These calculated values have been blurred a little, so none is exact

Calculations on a Sc–Ti defect pair (Sc_Zr–Ti_Zr) in baddeleyite (ZrO2) with approximate HSE06 yield a binding energy (positive if they attract) (between neutral defects) of 0.3 eV.
With approximate HSE06, we obtain for a Hf–vacancy defect pair (Hf_Ga–V_O) in β-Ga2O3 [C2/m, no. 12] (remark: Hf_Ga–v_O(+3) has rearranged away from the named sites) a binding energy (positive if they attract) (Fermi level at mid-gap) of -1.21 eV.
With approximate HSE06, we obtain for a C–vacancy defect pair (C_Si–V_Si) in 3C-SiC (remark: C_Si–v_Si can rearrange into a lower defect) a transition level below conduction band (0/-1) of 0.88 eV.
Calculations on a H–H defect pair (H_i–H_i) in monoclinic HfO2 [P21/c, no. 14] with approximate HSE06 yield a binding energy (positive if they attract) (Fermi level at mid-gap) of -0.61 eV.